Estimated by a model fitted to DFT

With ML-r2SCAN+rVV10, we obtain for Y₃Ge₅ (011) on Ni₃S₂ (101̄1) a work of separation per unit area of 1.65 J m-2.

With ML-r2SCAN+rVV10, we obtain for P6/mmm TaB2(0001) on I4/mcm W2B(101) a work of separation per unit area of 5.99 J m-2.

Calculations on ZrRu (111) on BaCl₂ (001) with ML-r2SCAN+rVV10 (remark: this method failed a lab check: work of separation) yield a work of separation per unit area of 1.12 J m-2.

Calculations on Pb (111)/anti-anatase-structured Mo₂N (100) with ML-r2SCAN+rVV10 (remark: this method has passed no lab check, and failed one on pairs that react) yield an interface separation energy of 1.73 J m-2.

Calculations on Pm-3m NiAl(110) on I-42d CuGaSe2(101) with ML-r2SCAN+rVV10 (remark: this method failed a lab check: work of separation) yield a work of separation per unit area of 1.27 J m-2.

With ML-r2SCAN+rVV10, we obtain for K (110)/C (001) (diamond type) (remark: this method failed its lab check) an interface separation energy of 1 J m-2.

Calculations on HoRh (111) on MgB₉N (0001) with ML-r2SCAN+rVV10 (remark: this method failed a lab check: work of separation) yield a work of separation per unit area of 3.17 J m-2.

Calculations on Hf (0001) on CuGaSe₂ (101) with ML-r2SCAN+rVV10 (remark: this method failed a lab check: work of separation) yield a work of separation per unit area of 2.53 J m-2.

With ML-r2SCAN+rVV10, we obtain for P4/mmm SrNb4O6(001) on Pm-3n V3Sb(110) a work of separation per unit area of 2.98 J m-2.

Calculations on Zn (0001) on BaSiF₆ (112̄0) with ML-r2SCAN+rVV10 (remark: this method failed a lab check: work of separation) yield a work of separation per unit area of 0.26 J m-2.

With ML-r2SCAN+rVV10, we obtain for TiAl (101)/ilmenite-structured MgTiO₃ (0001) (remark: this method failed a lab check: a work of adhesion's change between two substrates) an interface separation energy of 1.72 J m-2.

With ML-r2SCAN+rVV10, we obtain for orthorhombic perovskite BaTiO₃ (010) on Bi₂Al₄O₉ (100) a work of separation per unit area of 1.07 J m-2.

With ML-r2SCAN+rVV10, we obtain for SiC (111)B [F4̄3m] on AlN (0001)B a work of separation per unit area of 3.44 J m-2.

With ML-r2SCAN+rVV10, we obtain for I4/mmm Y2BiO2(001) on Pm-3m NbIr3(111) a work of separation per unit area of 3.1 J m-2.

Calculations on P21/c Co2Al9(001) on P63/mmc Ti2AlN(0001) with ML-r2SCAN+rVV10 yield a work of separation per unit area of 4.22 J m-2.

Calculations on CaMg₂As₂ (0001) on PbSe (111) with ML-r2SCAN+rVV10 yield a work of separation per unit area of 0.78 J m-2.

With ML-r2SCAN+rVV10, we obtain for MgV₂O₆ (001) on PdF₄ (100) a work of separation per unit area of 0.74 J m-2.

Calculations on Fm-3m Cs2TeBr6(111) on R-3m KDyS2(0001) with ML-r2SCAN+rVV10 yield a work of separation per unit area of 0.36 J m-2.

Calculations on K₂SiF₆ (111) on AgLaOS (001) with ML-r2SCAN+rVV10 yield a work of separation per unit area of 0.39 J m-2.

Calculations on Ag₂ZnSiS₄ (010) on Ag₃AsS₄ (010) with ML-r2SCAN+rVV10 yield a work of separation per unit area of 0.71 J m-2.

With ML-r2SCAN+rVV10, we obtain for RbYS₂ (112̄0) on Sb₂Te₃ (0001) a work of separation per unit area of 0.33 J m-2.

With ML-r2SCAN+rVV10, we obtain for TiSi₂ (111) [Fddd] on Pd (110) a work of separation per unit area of 4.63 J m-2.

With ML-r2SCAN+rVV10, we obtain for P-62m Pd2Si(0001) on Fm-3m CaF2(111) (remark: this method failed a lab check: work of separation) a work of separation per unit area of 0.52 J m-2.

With ML-r2SCAN+rVV10, we obtain for NbRu (101) on ZrB₂ (0001) a work of separation per unit area of 5.46 J m-2.

Calculations on BaNbO₃ (100) on Be (101̄0) with ML-r2SCAN+rVV10 yield a work of separation per unit area of 2.11 J m-2.

With ML-r2SCAN+rVV10, we obtain for Fm-3m CoSi2(111) on R-3m As(0001) a work of separation per unit area of 1.17 J m-2.

Calculations on LaMg₃ (110) on cubic CdS (110) with ML-r2SCAN+rVV10 (remark: this method failed a lab check: work of separation) yield a work of separation per unit area of 1.61 J m-2.

Calculations on ThP (100) on Pd₄Se (001) with ML-r2SCAN+rVV10 yield a work of separation per unit area of 3.17 J m-2.

Calculations on Fe₂O₃ (0001) on InF₃ (0001) with ML-r2SCAN+rVV10 yield a work of separation per unit area of 1.13 J m-2.

Calculations on TbTe (100) on LaCu₂ (0001) with ML-r2SCAN+rVV10 yield a work of separation per unit area of 1.43 J m-2.

With ML-r2SCAN+rVV10, we obtain for Ta₃Al₂C (100) on TiSi₂ (001) [Cmcm] a work of separation per unit area of 3.6 J m-2.

With ML-r2SCAN+rVV10, we obtain for CoSi (100) on Zr₃O (112̄3) a work of separation per unit area of 4.14 J m-2.